At the ML-r2SCAN+rVV10 with HSE06 band edges level, a rhombohedral Sb2Te3(0001)/tetragonal CuInSe2(101) heterostructure shows a valence band offset ΔEv (positive if lower in CuInSe2) of 0.4 eV.

At the ML-r2SCAN+rVV10 with HSE06 band edges level, an orthorhombic Ag2SO4(001)/cubic BaSnO3(100) heterostructure shows a valence band offset ΔEv (positive if lower in BaSnO3) of 0.6 eV.